Surrogate-model predictions

When ThRh3(100) on rhombohedral GeTe(11-20) is calculated with estimated r2SCAN+rVV10 (remark: this method failed a lab check: work of separation), the work of interfacial separation is 3.61 J/m^2. We ran estimated r2SCAN+rVV10 on TaAs(103) on Bi(01-12) and found that its work of interfacial separation is 0.78 J/m^2. When BaSe(100) on Mg2NF(001) is calculated with estimated r2SCAN+rVV10, the work of interfacial separation is 0.56 J/m^2. When Ru(0001) on YCo5(0001) is calculated with estimated r2SCAN+rVV10, the work of interfacial separation is 4.43 J/m^2.